# Values estimated by a neural network for known or invented materials

compound & symmetry & system & method & migration energy ΔEm [eV] \\
\hline
AgAlS2 & I-42d & Ag diffusing interstitially, ion charge: 1, path: the easiest & ML-HSE06 on a learned potential's paths & 0.08 \\
PaRu3C & Pm-3m & C vacancy (V_C) diffusion, path: the easiest & ML-r2SCAN on a learned potential's paths & 3.31 \\
BaSb2O6 & P-31m & Ba diffusing interstitially, ion charge: 2, path: the easiest & ML-HSE06 on a learned potential's paths & 1.22 \\
SrPaSi6Rh2 & Pca21 & Sr vacancy (V_Sr) diffusion, path: the easiest & ML-r2SCAN on a learned potential's paths & 2.59 \\
TlHg5Cl11 & C2/m & Tl migration by the interstitial mechanism, charge: 1, path: the easiest & ML-HSE06 on a learned potential's paths & 0.77 \\
YBi3Ti3O12 & Pc & Bi vacancy (V_Bi) diffusion, ion charge: -1, path: the easiest & ML-r2SCAN on a learned potential's paths & 2.67 \\
In5P3S3 & Pmm2 & S migration by the interstitial mechanism, path: the easiest & ML-r2SCAN+rVV10 on a learned potential's paths & 0.77 \\
YCu & Cmcm & Cu diffusing interstitially, path: the easiest & ML-r2SCAN on a learned potential's paths & 0.27 \\
PbBr2 & Pnma & Br vacancy (V_Br) diffusion, ion charge: -1, path: the easiest & ML-r2SCAN+rVV10 on a learned potential's paths & 0.37 \\
CuMoO4 & P2/c & Cu vacancy (V_Cu) diffusion, ion charge: 2, path: the easiest & ML-r2SCAN on a learned potential's paths & 1.31 \\
Ca6AuSi2 & P42/mnm & Ca migration by the interstitial mechanism, path: the easiest & ML-r2SCAN on a learned potential's paths & 0.17 \\
AgGaS2 & I-42d & Ag vacancy (V_Ag) diffusion, ion charge: 1, path: the easiest & ML-r2SCAN+rVV10 on a learned potential's paths & 0.51 \\
C49 TiGe2 & - & Ge vacancy (V_Ge) diffusion, path: the easiest & ML-r2SCAN on a learned potential's paths & 0.28 \\
CaScO(BO3) & Pnma & Ca diffusing interstitially, ion charge: 2, path: the easiest & ML-HSE06 on a learned potential's paths & 0.44 \\
Ag2SbLa2 & P63/mmc & Ag diffusing interstitially, path: the easiest & ML-r2SCAN+rVV10 on a learned potential's paths & 0.32 \\
AgIn3Se5 & C2221 & Se migration by the vacancy mechanism, charge: 2, path: the easiest & ML-HSE06 on a learned potential's paths & 0.90 \\
Sr3Rh2 & P4/mbm & Sr diffusing interstitially, path: the easiest & ML-r2SCAN on a learned potential's paths & 0.13 \\
GeSi11C12 & P31m & Ge vacancy (V_Ge) diffusion, path: the easiest & ML-HSE06 on a learned potential's paths & 3.25 \\
C13H13ClN2O & P-1 & H migration by the interstitial mechanism, charge: 2, path: the easiest & ML-HSE06 on a learned potential's paths & 0.53 \\
BaCu2O3 & Cmmm & Ba migration by the vacancy mechanism, charge: 2, path: the easiest & ML-HSE06 on a learned potential's paths & 2.25 \\
Lu3Sc3WO12 & R-3 & Lu migration by the vacancy mechanism, charge: 3, path: the easiest & ML-HSE06 on a learned potential's paths & 2.43 \\
BaNiC2 & Amm2 & C diffusing interstitially, path: the easiest & ML-r2SCAN on a learned potential's paths & 1.04 \\
Mg4GeP10 & R3m & Mg vacancy (V_Mg) diffusion, ion charge: 1, path: the easiest & ML-r2SCAN on a learned potential's paths & 1.09 \\
Cu2GeS3 & Imm2 & Cu vacancy (V_Cu) diffusion, path: the easiest & ML-r2SCAN on a learned potential's paths & 0.81 \\